{"compound": "TlCo6Ni9Ge4Rh6", "space_group": "Cm", "method": "ML-r2SCAN, quasi-harmonic to first order", "r²SCAN orientation-averaged coefficient of linear thermal expansion at room temperature [ppm/°C]": 12.0}
{"compound": "hexagonal Rh₂In₅", "space_group": "P6₃/mmc", "method": "ML-r2SCAN meta-GGA", "average linear thermal expansion coefficient at room temperature [ppm/°C]": 12.9}
{"compound": "cubic Sr₂MnSnO₆", "space_group": "Fm3̄m", "method": "ML-r2SCAN, quasi-harmonic to first order", "r²SCAN orientation-averaged coefficient of linear thermal expansion at room temperature [ppm/°C]": 8.5}
{"compound": "rhombohedral ordered Ta₀.₅Nb₀.₅Te", "space_group": "R3̄m", "method": "ML-r2SCAN, quasi-harmonic to first order", "r²SCAN orientation-averaged coefficient of linear thermal expansion at room temperature [ppm/°C]": 11.0}
{"compound": "Ca6Si5Pb4O20", "space_group": "R3", "method": "ML-r2SCAN meta-GGA", "average linear thermal expansion coefficient at room temperature [ppm/°C]": 8.2}
{"compound": "monoclinic MgSi₆S₁₆", "space_group": "Pc", "method": "ML-r2SCAN meta-GGA", "average linear thermal expansion coefficient at room temperature [ppm/°C]": 14.9}
{"compound": "monoclinic FeAl₂V₃O₁₂", "space_group": "C2", "method": "ML-r2SCAN, quasi-harmonic to first order", "r²SCAN orientation-averaged coefficient of linear thermal expansion at room temperature [ppm/°C]": 10.3}
{"compound": "Zr4Zn5Al9", "space_group": "Cmmm", "method": "ML-r2SCAN, quasi-harmonic to first order", "r²SCAN orientation-averaged coefficient of linear thermal expansion at room temperature [ppm/°C]": 11.6}
{"compound": "hexagonal AcTcSn₄Ge₅", "space_group": "P6̄m2", "method": "ML-r2SCAN, quasi-harmonic to first order", "r²SCAN orientation-averaged coefficient of linear thermal expansion at room temperature [ppm/°C]": 12.6}
{"compound": "tetragonal SrDySi₃", "space_group": "I4mm", "method": "ML-r2SCAN, quasi-harmonic to first order", "r²SCAN orientation-averaged coefficient of linear thermal expansion at room temperature [ppm/°C]": 14.0}
{"compound": "cubic U₄N₇", "space_group": "Fd3̄m", "method": "ML-r2SCAN, quasi-harmonic to first order", "r²SCAN orientation-averaged coefficient of linear thermal expansion at room temperature [ppm/°C]": 6.7}
{"compound": "hexagonal CaPt₆Si₃As", "space_group": "P6̄m2", "method": "ML-r2SCAN, quasi-harmonic to first order", "r²SCAN orientation-averaged coefficient of linear thermal expansion at room temperature [ppm/°C]": 11.2}
{"compound": "hexagonal CrAl₂", "space_group": "P6₂22", "method": "ML-r2SCAN meta-GGA", "average linear thermal expansion coefficient at room temperature [ppm/°C]": 13.7}
{"compound": "BaCeS3", "space_group": "Pnma", "method": "ML-r2SCAN, quasi-harmonic to first order", "r²SCAN orientation-averaged coefficient of linear thermal expansion at room temperature [ppm/°C]": 12.3}
{"compound": "tetragonal Ta₃W₂SiB₂", "space_group": "I4cm", "method": "ML-r2SCAN, quasi-harmonic to first order", "r²SCAN orientation-averaged coefficient of linear thermal expansion at room temperature [ppm/°C]": 5.2}
{"compound": "hexagonal Ba₅Ag₃", "space_group": "P6₃/mcm", "method": "ML-r2SCAN+rVV10, quasi-harmonic to first order", "r²SCAN orientation-averaged coefficient of linear thermal expansion at room temperature [ppm/°C]": 19.3}